# ML estimates for known or invented materials

BRe2Ta (Cmcm); ML-r2SCAN meta-GGA; plasma energy: 4.04 eV
Mg2RhZnGa (P21/m); ML-r2SCAN meta-GGA; plasma energy: 4.66 eV
MgNa2Pb (P4/nmm); ML-r2SCAN meta-GGA; plasma energy: 1.86 eV
CoNi2Si6 (C2/c); ML-r2SCAN meta-GGA; plasma energy: 4.45 eV
MnNi2Rh (P4/mmm); ML-r2SCAN meta-GGA; plasma energy: 5.56 eV
CuGa2Y2 (C2/m); ML-r2SCAN meta-GGA; plasma energy: 2.75 eV
BNiRh2 (Pnma); ML-r2SCAN meta-GGA; plasma energy: 3.15 eV
CrGa4 (Im-3m); ML-r2SCAN meta-GGA; plasma energy: 1.68 eV
Cu4Zn7Ga (P-1); ML-r2SCAN meta-GGA; plasma energy: 6.97 eV
B4Ru4Y (I41/acd); ML-r2SCAN meta-GGA; plasma energy: 2.07 eV
Ca4Cu3Ho2 (Fd-3m); ML-r2SCAN meta-GGA; Drude plasma frequency calculated with r2SCAN: 1.95 eV
Nd7S9Se11Sn9 (Cmcm); ML-r2SCAN+rVV10, from the Fermi surface; mean plasma frequency: 1.58 eV
GaPtV6 (Pm-3); ML-r2SCAN meta-GGA; plasma energy: 2.41 eV
SrNp2F11 (Ibam); ML-r2SCAN+U; plasma energy: 0.30 eV
TiVPt4 (Pmmm); ML-r2SCAN meta-GGA; plasma energy: 3.87 eV
Ca3InO12Ti4 (Pm); ML-r2SCAN+U; plasma energy: 1.66 eV
Hf6Mg3Zr9Tc4 (C2/m); ML-r2SCAN meta-GGA; plasma energy: 2.25 eV
NaY3Mn4Si4 (P4mm); ML-r2SCAN meta-GGA; plasma energy: 1.14 eV
In23Te2Ti3Y6 (P63/mmc); ML-r2SCAN meta-GGA; plasma energy: 2.61 eV
Mg3V (P4/mmm); ML-r2SCAN meta-GGA; plasma energy: 3.88 eV
AlAu14Cr (P-1); ML-r2SCAN meta-GGA; plasma energy: 5.38 eV
MnSn2Te4 (P-421m); ML-r2SCAN+rVV10; plasma energy: 1.46 eV
Ir4La5Rh6Sr10 (Amm2); ML-r2SCAN meta-GGA; plasma energy: 1.89 eV
In2WZr (Cmcm); ML-r2SCAN meta-GGA; plasma energy: 3.07 eV
Ag2In3OsY3 (P-62m); ML-r2SCAN meta-GGA; plasma energy: 3.13 eV
Bi2Sr5Zn (I4/mcm); ML-r2SCAN meta-GGA; plasma energy: 1.09 eV
CaIn2Rh4Y2 (C2/m); ML-r2SCAN meta-GGA; plasma energy: 3.41 eV
Ti3Ni2Ga3 (P-62m); ML-r2SCAN meta-GGA; plasma energy: 2.97 eV
ordered Si0.5Ge0.5Mo3O (Pm-3m); ML-r2SCAN meta-GGA; plasma energy: 4.81 eV
Si3Y2 (Cmcm); ML-r2SCAN, from the Fermi surface; mean plasma frequency: 3.53 eV
NiSb2 (nickel diantimonide) (Pnnm); ML-r2SCAN meta-GGA; plasma energy: 4.67 eV
Pt3O4 (C2/m); ML-r2SCAN+U; plasma energy: 2.69 eV